Rough figures, taken from calculations and perturbed at random

crystal  symmetry  system  functional  remark  result
zinc-blende SiC  -  B_{C}-N_{C}  approximate HSE  -  binding energy (positive if they attract) (between neutral defects) 2.06 eV
HfO2  Pca21  Sr on Hf's site next to Y on Hf's site  approximate HSE  the host may rearrange around Sr_Hf–Y_Hf(+1)  transition level above valence band (+1/0) 0.48 eV